NiCaSi4O10 in P4/ncc, tetragonal / ML-r2SCAN+U / E_form: -2.94 eV per atom
Cu12AsSe5 in P1 / ML-DFT-r2SCAN / E_form: -0.09 eV per atom
Au3Ag2 in C2/m, monoclinic / ML-DFT-r2SCAN / E_form: -0.06 eV per atom
MnHfSi in Pnma, orthorhombic / ML-DFT-r2SCAN / E_form: -0.72 eV per atom